Machine-learning estimates, not calculations

## wurtzite GaN [P63mc], Re on Ga's site next to interstitial Ni
estimated HSE06 results
remark: shallow levels aren't counted
(+/2+) CTL above the VBM: 1.52 eV

## hafnium(IV) oxide [Pca21, no. 29], Na-for-Hf substitution complexed with a Li-for-Hf substitution (NaHf–LiHf)
ML-predicted HSE06 results
remark: shallow levels aren't counted
(2-/-) CTL above the VBM: 1.35 eV

## 4H-carborundum, vanadium-for-Si substitution complexed with a Sr-for-C substitution
estimated HSE06 results
pairing energy (neutral pair from neutral constituents, isolated defects minus complex): 1.84 eV

## ZrO2 [P42/nmc], Si migration by the interstitial mechanism, tetragonal, charge 0
ML-estimated r²SCAN results
migration barrier: 1.38 eV

## wurtzite ZnO [P63mc], As on O's site next to S on O's site
estimated HSE06 results
remark: shallow levels aren't counted
(2+/3+) CTL above the VBM: 0.28 eV

## alpha-aluminum(III) oxide, Zn-for-Al substitution complexed with a Be-for-Al substitution (ZnAl–BeAl)
ML-HSE06 results
pairing energy (Be_Al[+] + Zn_Al[0] → (Be_Al-Zn_Al)[+], isolated defects minus complex): 0.5 eV

## cubic indium monophosphide [F-43m, no. 216], Ti-for-In substitution complexed with a S-for-P substitution (TiIn–SP)
ML-predicted HSE06 results
remark: shallow levels aren't counted
(+/2+) CTL above the VBM: 0.4 eV

## wurtzite aluminium nitride, Sr–vacancy pair moving on the Al sublattice, 4- charge state
ML-estimated r²SCAN results
migration barrier: 2.97 eV

## beta-gallium sesquioxide, Ga interstitial complexed with a Ge-for-Ga substitution (Ga_i–Ge_Ga)
surrogate HSE06 results
pairing energy (Ge_Ga[+] + Ga_i[+] → (Ge_Ga-Ga_i)[2+], isolated defects minus complex): -0.15 eV

## fluorite calcium difluoride, Mo-for-Ca substitution complexed with a C-for-Ca substitution (MoCa–CCa)
ML-HSE06 results
remark: shallow levels aren't counted
(3+/4+) CTL above the VBM: 3.58 eV

## 2H-tungsten(IV) sulfide [P63/mmc, no. 194], F interstitial complexed with an As-for-S substitution (F_i–As_S)
ML-predicted HSE06 results
pairing energy (As_S[0] + F_i[-] + h⁺ → (As_S-F_i)[0], isolated defects minus complex): 0.25 eV

## diamond cubic Si [Fd-3m], interstitial F next to interstitial Fe
estimated HSE06 results
remark: shallow levels aren't counted
(+/2+) CTL above the VBM: 0.1 eV